# Properties predicted by machine learning for known or invented materials (not calculations)

ReNi4WO12 (Pmn21) / ML-HSE06 / predicted E_gap: 0.84 eV
USe2Cl2 (P63/m, no. 176) / ML-HSE06 / predicted E_gap: 1.80 eV
K3NaFeWO8 (P3m1) / ML-HSE06 / predicted E_gap: 3.40 eV
LiYbS2 (R-3m, no. 166) / ML-HSE06 / predicted E_gap: 2.13 eV
LaBiAl2S6 (Pmmn) / ML-HSE06 / predicted E_gap: 2.79 eV
VHfSiO6 (P-31c, no. 163) / ML-HSE06 / predicted E_gap: 2.61 eV
Na2B4O7 (P213) / ML-HSE06 / predicted E_gap: 7.12 eV
C15H8F5PO3 (P21, no. 4) / ML-HSE06 / predicted E_gap: 4.21 eV
Sc2Ca2SnSi (P-6m2) / ML-HSE06 / predicted E_gap: 0.00 eV
KY(GaH4)4 (Fddd, no. 70) / ML-HSE06 / predicted E_gap: 5.47 eV
ScCr3(BO3)4 (R32, no. 155) / ML-HSE06 / predicted E_gap: 4.61 eV
NiZrTe2 (P-3m1, no. 164) / ML-HSE06 / predicted E_gap: 0.00 eV
Zr2Mo6N3 (Pmma, no. 51) / ML-HSE06 / predicted E_gap: 0.00 eV
K3Y3ZrS8 (R-3m, no. 166) / ML-HSE06 / predicted E_gap: 2.86 eV
Fe11Te12 (P-1, no. 2) / ML-HSE06 / predicted E_gap: 0.00 eV
Cs2MgSiTe4 (I-42m) / ML-HSE06 / predicted E_gap: 2.19 eV
NbSnPdSe4 (Pmn21, no. 31) / ML-HSE06 / predicted E_gap: 0.00 eV
PbZr3O2 (P63/mmc, no. 194) / ML-HSE06 / predicted E_gap: 0.00 eV
MgCdPtO4 (Pmc21, no. 26) / ML-HSE06 / predicted E_gap: 2.61 eV
FeScTaO5 (Pbca, no. 61) / ML-HSE06 / predicted E_gap: 3.05 eV
Ag2MgSnTe4 (I-42m, no. 121) / ML-HSE06 / predicted E_gap: 0.84 eV
C14H12BNO8 (P-1, no. 2) / ML-HSE06 / predicted E_gap: 3.66 eV
YTl3Bi2O7 (P3m1) / ML-HSE06 / predicted E_gap: 1.76 eV
Y4COS2 (P2/m, no. 10) / ML-HSE06 / predicted E_gap: 0.00 eV